Calculated results with some random noise added

[approximate HSE06] polar orthorhombic HfO2, C at an O site next to C in place of one O atom (remark: a level of C_O–C_O may be missing): +1/0 level, VBM-referenced = 2.96 eV